Estimates, from a fitted model

Each compound, then its ML-estimated band gap [eV]
Ca₂Zr₂ScN₅ | 1.78
LuO₆RbSe₂ | 4.93
Te₀.₃₇PbSe₀.₆₃ | 0.23
Cu₀.₇Al₁.₃Se₁.₉ | 2.66
NaY(Re₂O₅)₂ | 1.13
Ge0.21TePb0.79 | 0.30
Cs1.7Cu0.3AgBiBr6 | 2.04
KH₆C₄Se₄ | 2.22